Approximate values from a learned model

When Au3Hf on amorphous HfSiO4 is calculated with ML-DFT-r2SCAN (remark: a learned potential made the glass), the unrelaxed W$_{sep}$ is 1.13 J/m².
When Mg3In2Bi [P4/mmm] is calculated with ML-DFT-r2SCAN, the enthalpy of formation is -0.10 eV/atom.
When O migration by the vacancy mechanism in ZnBeSiO4 [Immm] (charge: -2, path: the easiest) is calculated with ML-HSE06 on a learned potential's paths, the activation energy for migration is 1.14 eV.
We ran ML-r²SCAN+rVV10 on MnCuKBr$_{5}$ [C2/c] and found that its estimated band-gap energy is 0.03 eV.